Crystal  Space group  System  Functional  Remark  Result
Sc5Ge3(10-11) contact on Ge4As2Te7(0001)  -  -  ML-r2SCAN+rVV10 with HSE06 band edges  this method failed a lab check  electron injection barrier 0.06 eV
ErS on α-Ga2O3(0001)  -  -  ML-r2SCAN  -  γ_int -3.49 J m-2
monoclinic Ba2Mg3CaTe6  C2/m, No. 12  -  ML-r2SCAN and r2SCAN+rVV10  -  total (electronic + ionic) dielectric constant 17.0
amorphous SiO2 with a W3Ta metal gate  -  -  ML-r2SCAN  a learned potential made the glass  unrelaxed work of separation 2.15 J m-2
Fe(111) covered by Cu2MgSiS4(010)  -  -  ML-r2SCAN+rVV10  this method failed a lab check  W_sep 1.80 J m-2
monoclinic ZnCu5Sn3  P2, No. 3  -  ML-r2SCAN  -  free-carrier plasma frequency 5.53 eV
junction between β-Ga2O3 and β-(AlxIn1−x)2O3 (x = 0.75) on a (010) β-Lu0.75In0.5Ga0.75O3 substrate  -  -  an ML model of a dielectric-dependent hybrid + SOC  this method failed a lab check  conduction band offset (β-Al1.5In0.5O3 relative to β-Ga2O3) 0.89 eV
triclinic Mn5VFeSn3O16  P-1, No. 2  -  ML-r2SCAN+U  -  hole effective mass 4.7 m_0
hexagonal La(0001) covered by cubic ZnS(100)  -  -  ML-r2SCAN+rVV10  this method failed a lab check  W_sep 2.80 J m-2
ML PtSe2 in contact with Ti(10-11)  -  -  ML-r2SCAN+rVV10 with HSE06 band edges  this method failed a lab check  electron injection barrier 1.68 eV
rhombohedral Mn5Fe8Sn3  R-3m, No. 166  -  ML-r2SCAN  -  E_f 0.13 eV per atom
orthorhombic LaSnBi3(0 1 0)  Pbcm, No. 57  -  ML-r2SCAN+rVV10  -  specific surface energy 0.56 J m-2
orthorhombic Si3P  Cmcm, No. 63  -  ML-HSE06  -  estimated band gap 0.73 eV
spinel Y2MgTe4  -  Mg on the Y site  ML-DD-RSH-CAM  further charges may be stable  (0/1−) acceptor level above the valence band 0.16 eV
monoclinic LiLa2US6  P2_1/c, No. 14  La(i) migration, ion charge: 2, path: the easiest  ML-r2SCAN on a learned potential's paths  -  diffusion energy barrier 1.25 eV
orthorhombic ZnAlBO4  Pnma, No. 62  -  ML-r2SCAN  -  ε_inf 3.23